Surrogate-model predictions

We ran ML-predicted r2SCAN on the +5 state of Sb atom at an interstitial site in GeO2 (α-quartz) and found that its migration barrier is 1.67 eV. We ran ML-estimated HSE06 on C at a Zr site paired with substitutional S on the O sublattice in monoclinic ZrO2 and found that its binding energy for E_F pinned at the conduction band's bottom is 1.85 eV. When the 1NN complex of K at a site normally held by Al with a single C atom replacing O in α-Al2O3 is calculated with ML-HSE06 (remark: shallow levels aren't counted), the thermodynamic -2/-4 level above the valence band is 5.68 eV. We ran estimated HSE06 on a P atom occupying a La site paired with Sn substituting for La in rhombohedral LaAlO3 (R-3c) and found that its association energy for P_La(-2) + Sn_La(-1) → P_La–Sn_La(-3) is 0.72 eV. We ran ML-predicted HSE06 on interstitial Co beside a C_i interstitial in alpha-CaF2 and found that its binding energy of the pair in charge state -1 is 0.71 eV. We ran ML-predicted HSE06 on Mg in place of one W atom next to O replacing a Se atom in 2H-WSe2 (P63/mmc) (remark: shallow levels aren't counted) and found that its -2/-3 ionization level above the VBM is 1.18 eV. We ran estimated HSE06 on the Fe interstitial paired with the Bi_C substitutional defect at nearest-neighbour distance in 4H-SiC (P63mc) and found that its binding energy with the Fermi level at the valence band's top is -0.84 eV. When a single P atom replacing Ga in the first coordination shell of In occupying one Ga site in wurtzite GaN is calculated with ML-estimated HSE06, the binding energy (positive if they attract) (Fermi level at the conduction band's bottom) is 0.26 eV. We ran surrogate HSE06 on substitutional Mg on the Si sublattice beside substitutional Ge on the Si sublattice in zinc-blende SiGe (an ordered alloy) and found that its binding energy (positive if they attract) (Ge_Si(0) + Mg_Si(0) → Ge_Si–Mg_Si(0)) is 0.11 eV. When B at a Mo site next to Nb at a Mo site in molybdenite (MoS2) (P63/mmc) is calculated with surrogate HSE06 (remark: shallow levels aren't counted), the position of the -1/-2 level above the VBM is 0.65 eV. We ran ML-predicted r2SCAN on interstitial Hf diffusion in Sc2O3 (Ia-3) (bixbyite, charge +2) and found that its migration energy is 2.35 eV. We ran ML-r2SCAN on the 0 state of Fe on interstitial sites in Y3Al5O12 (garnet) and found that its rate-limiting migration barrier is 0.48 eV.